crystal & space group & method & result \\
\hline
Mg4FeCu15 & P4/mmm & ML-r2SCAN & plasma frequency 5.79 eV \\
ScNb4Ag2Te11 & C2 & ML-r2SCAN & plasma frequency 1.47 eV \\
CoTa8Si3 & P4/mcc, no. 124 & ML-r2SCAN & plasma frequency 2.35 eV \\
Be3Ni2Si & P31m, no. 157 & ML-r2SCAN & plasma frequency 5.05 eV \\
Pd6Cu2Si & P42/mnm & ML-r2SCAN & plasma frequency 4.57 eV \\
Cr3Ti2Ge & P6_3/mmc, no. 194 & ML-r2SCAN & plasma frequency 3.15 eV \\
Na2Sb3Te6 & R-3m, no. 166 & ML-r2SCAN+rVV10, from the Fermi surface & mean plasma frequency 2.04 eV \\
PdCo2Zr2 & P4/mbm, no. 127 & ML-r2SCAN & plasma energy in r2SCAN 2.74 eV \\
SnRu3 & Imm2, no. 44 & ML-r2SCAN & plasma frequency 4.97 eV \\
Mg4ZnHf5 & P4/mmm, no. 123 & ML-r2SCAN & plasma frequency 2.83 eV \\
Cu9ZrSc2 & R-3m, no. 166 & ML-r2SCAN & plasma frequency 3.79 eV \\
Pd3Co5Al2Mg10 & R-3, no. 148 & ML-r2SCAN & plasma frequency 2.67 eV \\
cobalt(III) selenide & R-3c, no. 167 & ML-r2SCAN & plasma frequency 1.17 eV \\
Pd4Bi4Ba & P-6m2, no. 187 & ML-r2SCAN+rVV10 & plasma frequency 4.17 eV \\
Ca3Cu4Ag2 & C2/m & ML-r2SCAN & plasma frequency 5.20 eV \\
Pt3Ni4Ga4Sc2Sr2 & P-6m2, no. 187 & ML-r2SCAN & plasma frequency 4.04 eV \\
In3KC2 & Immm, no. 71 & ML-r2SCAN & plasma frequency 3.64 eV \\
La6Ir2Se3Ti & C2/m & ML-r2SCAN+rVV10 & plasma frequency 1.87 eV \\
Ga3AuMg2 & Pmm2, no. 25 & ML-r2SCAN & plasma frequency 7.28 eV \\
Ga2Hf2Ge & Fdd2, no. 43 & ML-r2SCAN & plasma frequency 3.52 eV \\
Mo3Ga9Mn6Ta4Zr6 & Pmmm, no. 47 & ML-r2SCAN & plasma frequency 1.86 eV \\
LaBr2Al3 & C2/m & ML-r2SCAN & plasma frequency 1.92 eV \\
La2RuPt3Ga4 & P-4m2 & ML-r2SCAN & plasma frequency 3.67 eV \\
Li2Au8Cu3 & Cmmm, no. 65 & ML-r2SCAN & plasma frequency 6.43 eV \\